ML estimates (not calculations)

ML-LDA gives PdIn3 [No. 62] a density of 9.03 g/cm³.
ML-r2SCAN gives Na2CaH4 [No. 139] a density of 1.51 g/cm³.
ML-r2SCAN+rVV10 gives MgBiSb5Rh3Au2 [No. 99] a density of 10.0 g/cm³.
ML-r2SCAN predicts that Hf3CuN [Cmcm] has a density of 12.9 g/cm³.
ML-r2SCAN+rVV10 predicts that MgCd2As2 [No. 137] has a density of 5.46 g/cm³.
ML-r2SCAN gives Li2Cu4Fe2Se5 [No. 65] a density of 5.39 g/cm³.
ML-r2SCAN predicts that La7Al8SnO24 [No. 155] has a density of 6.38 g/cm³.
ML-r2SCAN0 predicts that NaRaCl3 [No. 62] has a density of 4.06 g/cm³.